Approximate values from a learned model for real and hypothetical materials (not calculations).

[ML-r²SCAN+U] FeScTeO6 (P4/nbm, tetragonal): vibrational free energy F_vib at T = 100 K = 72.1 meV atom⁻¹
[ML-r²SCAN] BaAg2Si2 (I4/mmm, tetragonal): vibrational free energy F_vib at T = 100 K = 21.6 meV atom⁻¹
[ML-r²SCAN] RbZr5Pa2Ge (Pnma, orthorhombic): vibrational free energy F_vib at T = 100 K = 14.9 meV atom⁻¹
[ML-r²SCAN+U] Mn2La2O7 (Fd-3m, cubic): vibrational free energy F_vib at T = 100 K = 61.5 meV atom⁻¹
[ML-r²SCAN+rVV10] La2SrBi2 (Cmc21): vibrational free energy F_vib at T = 100 K = 4.3 meV atom⁻¹
[ML-r²SCAN+U] La2CuCrO6 (C2/m): vibrational free energy F_vib at T = 100 K = 56.0 meV atom⁻¹
[ML-r²SCAN+U] BaCuF5 (P212121): vibrational free energy F_vib at T = 100 K = 45.9 meV atom⁻¹
[ML-r²SCAN+U] Ni5Te2O12 (C2, monoclinic): vibrational free energy F_vib at T = 100 K = 71.9 meV atom⁻¹
[ML-r²SCAN] RbMgS3 (P21/c, monoclinic): vibrational free energy F_vib at T = 100 K = 31.1 meV atom⁻¹
[ML-r²SCAN] orthorhombic SrCuO2: vibrational free energy F_vib at T = 100 K = 49.9 meV atom⁻¹
[ML-r²SCAN] Fr2Sr2(CO3)3 (I213): vibrational free energy F_vib at T = 100 K = 82.8 meV atom⁻¹
[ML-r²SCAN+rVV10] Li2MgFe4Se6 (Cm, monoclinic): vibrational free energy F_vib at T = 100 K = 28.3 meV atom⁻¹
[ML-r²SCAN] BrCl2O6F3 (P-3m1, trigonal): vibrational free energy F_vib at T = 100 K = 67.8 meV atom⁻¹
[ML-r²SCAN+U] Sr6Cr2CoRhO12 (C2/c, monoclinic): vibrational free energy F_vib at T = 100 K = 54.9 meV atom⁻¹
[ML-r²SCAN] PrGd8In8BiO27 (C2/m, monoclinic): vibrational free energy F_vib at T = 100 K = 52.1 meV atom⁻¹
[ML-r²SCAN+U] SrHgNi(VO4)2 (P-1, triclinic): vibrational free energy F_vib at T = 100 K = 63.9 meV atom⁻¹
[ML-r²SCAN] Mn5Ni10Ag (Pm-3m, cubic): vibrational free energy F_vib at T = 100 K = 35.1 meV atom⁻¹
[ML-r²SCAN] Hf2GeF (Immm): vibrational free energy F_vib at T = 100 K = 28.5 meV atom⁻¹
[ML-r²SCAN+rVV10] Cr3SO8 (P-1): vibrational free energy F_vib at T = 100 K = 85.9 meV atom⁻¹
[ML-r²SCAN+U] MgFeClO6 (P312, trigonal): vibrational free energy F_vib at T = 100 K = 83.7 meV atom⁻¹
[ML-r²SCAN+rVV10] C6H4CuBr6S2 (P21/m, monoclinic): vibrational free energy F_vib at T = 100 K = 119.4 meV atom⁻¹
[ML-r²SCAN+rVV10] CsLaSeS (R3m, rhombohedral): vibrational free energy F_vib at T = 100 K = 14.3 meV atom⁻¹
[ML-r²SCAN+U] Ba2NiPt4O10Cl2 (P-1, triclinic): vibrational free energy F_vib at T = 100 K = 61.5 meV atom⁻¹
[ML-r²SCAN+U] AgVF4 (P21/c, monoclinic): vibrational free energy F_vib at T = 100 K = 42.5 meV atom⁻¹
[ML-r²SCAN+U] MgMn3S7 (R-3, rhombohedral): vibrational free energy F_vib at T = 100 K = 43.3 meV atom⁻¹
[ML-r²SCAN] Nb5Zn3Ag5B3 (I4/mcm): vibrational free energy F_vib at T = 100 K = 36.9 meV atom⁻¹
[ML-r²SCAN+U] Mg3NiTa2O9 (P-3m1, trigonal): vibrational free energy F_vib at T = 100 K = 68.9 meV atom⁻¹
[ML-r²SCAN+rVV10] GeNb2O7 (Pnna): vibrational free energy F_vib at T = 100 K = 73.8 meV atom⁻¹
[ML-r²SCAN] K3ScCr2Se6 (C2/m): vibrational free energy F_vib at T = 100 K = 23.5 meV atom⁻¹
[ML-r²SCAN+U] ScWO4 (Cmmm, orthorhombic): vibrational free energy F_vib at T = 100 K = 68.7 meV atom⁻¹
[ML-r²SCAN+rVV10] BaLaAuSe2S (Cmcm, orthorhombic): vibrational free energy F_vib at T = 100 K = 13.5 meV atom⁻¹
[ML-r²SCAN] Na2V4O11 (Cc, monoclinic): vibrational free energy F_vib at T = 100 K = 69.6 meV atom⁻¹